Within ML-DFT-r2SCAN, Ta9Te8 in No. 1 is found to have a plasma energy of 1.23 eV. RuTl3Sc2 in No. 123 was studied in ML-DFT-r2SCAN, where its plasma energy equals 4.55 eV.